Estimated by a model fitted to DFT

When TiSi2(010) [Fddd] deposited on rhombohedral YOF(0001) is calculated with ML-r²SCAN+rVV10 (remark: this method failed a lab check: work of separation), the ideal work of separation (W_sep) is 0.61 J m-2. We ran ML-r²SCAN+rVV10 on cubic LaPd3(100) deposited on orthorhombic P2O5(100) (remark: this method failed a lab check: work of separation) and found that its ideal work of separation (W_sep) is 0.7 J m-2. When cubic Li3Sb(110) deposited on tetragonal Sr2ZnN2(001) is calculated with ML-r²SCAN+rVV10, the ideal work of separation (W_sep) is 0.68 J m-2. When orthorhombic NiB(110) deposited on tetragonal CaHCl(001) is calculated with ML-r²SCAN+rVV10 (remark: this method failed a lab check: work of separation), the ideal work of separation (W_sep) is 0.61 J m-2. When P4/mbm Hf3Si2(111) on Pnma Ir2Si(100) is calculated with ML-r²SCAN+rVV10, the ideal work of separation (W_sep) is 5.13 J m-2. We ran ML-r²SCAN+rVV10 on tetragonal TiAl3(001) deposited on monoclinic Pt3Si(10-1) and found that its ideal work of separation (W_sep) is 4 J m-2. We ran ML-r²SCAN+rVV10 on cubic TiIr3(111) deposited on tetragonal SrCu2O2(100) (remark: this method failed a lab check: work of separation) and found that its ideal work of separation (W_sep) is 2.06 J m-2. When P6422 TaSi2(10-11) on Pnma TiSi(110) is calculated with ML-r²SCAN+rVV10, the ideal work of separation (W_sep) is 3.32 J m-2.